Approximate values from a learned model for materials that may not exist

When Hf12Al2Cu3Si (#97) is calculated with ML-DFT-r2SCAN (remark: probably metallic, and in good metals electrons carry most of the heat), the minimum lattice thermal conductivity κ_min is 0.639 W/(m·K).
When Ba2CoNiMn2F14 (#2) is calculated with ML-r²SCAN+U shifted to the HSE06 gap, the refractive index at a wavelength of 589 nm is 1.62.